Within ML-r²SCAN, KNaMgCl4 (Pmc2_1, #26) is found to have a bulk modulus of 27.2 GPa. Within ML-r²SCAN+rVV10, C7H10N2O (Pca2_1, #29) is found to have an effective mass of electrons of 4.4 m₀. Within ML-r²SCAN+rVV10, C17H15BrO2 (P21) is found to have an effective mass of holes of 9.1 m₀. Within ML-r²SCAN, the In impurity in Al at T = 650 K is found to have a Gibbs energy of GB segregation of -0.50 eV.